Values estimated by a neural network for possibly hypothetical materials (not calculations):

We ran ML-r2SCAN+D4 on monoclinic Ge<sub>3</sub>PaP<sub>2</sub> (space group C2/m) and found that its bulk modulus is 80 GPa.
We ran ML-r2SCAN on tetragonal Ir<sub>11</sub>Co<sub>3</sub>Nb<sub>2</sub>Hf<sub>8</sub> (space group P4/mmm) and found that its bulk modulus is 234 GPa.